# Machine-learning estimates for known or invented materials

orthorhombic Sr3Zn3Au (Pnma)
functional: ML-DFT (r2SCAN)
E_coh: 2.24 eV/atom